Source of all values: a machine-learned model estimating the named method's output, not calculations or measurements. Some random noise has been added.

The estimated r2SCAN+rVV10 result for the separation energy per unit area (after relaxation, impurity kept on the side that minimizes the energy) of the Pt(001)/baddeleyite-type HfO2(-111) interface after the addition of 13.7 atoms/nm² of O (remark: this method failed a lab check: a work of adhesion's change between two substrates) is 0.5 J/m2.
When CuZn(110) on C40-type TaSi2(11-21) with N at a dose of 5.2e14 cm^-2 where the two meet (remark: not checked against measurements) is treated with estimated r2SCAN, the relaxed work of separation is about 1.1 J/m².
Applied to an interface holding 2/3 ML of B between W(110) and Ti-ended Mn5Si3-type Ti5Si3(0001) (remark: this method has passed no lab check, and failed one on pairs that react), estimated r2SCAN+rVV10 gives the interfacial work of separation as 5.4 J/m2.
As for the Pb(001)-on-Sn-ended Zr2SnC(0001) (211 MAX structure) interface carrying F at an areal density of 8.7 nm^-2 (remark: this method has passed no lab check, and failed one on pairs that react), the work of separation (relaxed separated slabs minus the joined interface, per unit area, with the impurity on its preferred side) with estimated r2SCAN+rVV10 comes out at about 0.77 J/m².
In the estimated r2SCAN+rVV10 description of Rh(111) bonded to Ta-ended tungsten carbide-type TaN(0001) with 3.8 atoms/nm² of O in between (remark: this method has passed no lab check, and failed one on pairs that react), the relaxed adhesion energy (work per area to split the interface, minimized over which surface keeps the impurity) is 3.9 J/m2.
This section concerns Ta-ended tungsten carbide-type TaN(0001) coated with K(110), with 2.5 C atoms per square nanometre at the boundary (remark: this method has passed no lab check, and failed one on pairs that react), whose interfacial work of separation in estimated r2SCAN+rVV10 is about 1.3 J/m².
In estimated r2SCAN, the relaxed separation work (lower of the values for leaving the impurity on the film or on the substrate) associated with the Rh(111)-on-K2NiF4-type Sr2TiO4(001) interface carrying 1.1e15 B atoms per square centimetre (remark: not checked against measurements) is about 2.56 J/m2.
The estimated r2SCAN+rVV10 prediction for the impurity-modified work of separation of the La(111)/B-ended aluminium diboride-type ZrB2(0001) interface after the addition of O at a dose of 9.0e14 cm^-2 (remark: this method has passed no lab check, and failed one on pairs that react) is about 0.6 J/m².
